Surrogate-model predictions

| Formula | Space group | Case | Functional | Defect formation energy [eV] |
|---|---|---|---|---|
| NaErP2S6 | P-1 | V_{Na}⁰, sodium chemical potential at its upper limit | ML-r2SCAN+rVV10 | 3.85 |
| Sm3Hf2O6F5 | C2/m | V_{F}⁰, fluorine chemical potential at its upper limit | ML-r2SCAN | 6.69 |
| ordered Hf1.5Zr0.5N | C2/m | V_{N}⁰, nitrogen chemical potential at its upper limit | ML-r2SCAN | 4.11 |
| NaBa3Zr4N8 | R-3m | V_{N}⁰, nitrogen chemical potential at its upper limit | ML-r2SCAN | -0.57 |
| MoZn16 | Cmcm | V_{Mo}⁰, molybdenum chemical potential at its upper limit | ML-r2SCAN | 1.20 |
| ordered Mg0.125Zn0.875Se | F-43m | V_{Se}⁰, selenium chemical potential at its upper limit | ML-r2SCAN | 3.91 |
| ErSn2Si2 | P4/nmm | V_{Si}⁰, silicon chemical potential at its upper limit | ML-r2SCAN | -0.25 |
| Mg5Pd3 | I4/mcm | V_{Mg}⁰, magnesium chemical potential at its upper limit | ML-r2SCAN | 1.49 |
| CaV15CrSi6As5 | Cmm2 | Vac_{V}⁰, vanadium chemical potential at its upper limit | ML-r2SCAN+rVV10 | 1.36 |
| Mg3RuO6 | R-3 | V_{O}⁰, oxygen chemical potential at its upper limit | ML-r2SCAN | 0.82 |
| WMo2Ni3Pd3 | Pmmm | neutral W vacancy, W-rich | ML-r2SCAN | 1.57 |
| La2CaSiO6 | P21/c | neutral O vacancy, O-rich | ML-r2SCAN+U | 6.75 |
| vanadium monoselenide (VSe) | Pnma | Vac_{Se}⁰, selenium chemical potential at its upper limit | ML-r2SCAN | 3.99 |
| Sc3NiGe3 | C2/m | V_{Ni}⁰, nickel chemical potential at its upper limit | ML-r2SCAN | 1.50 |
| ordered Si0.25Sn0.5Ge0.25S | R3m | V_{S}⁰, sulfur chemical potential at its upper limit | ML-r2SCAN+rVV10 | 2.20 |
| Cr3Te4 | R-3 | V_{Cr}⁰, chromium chemical potential at its upper limit | ML-r2SCAN | 0.96 |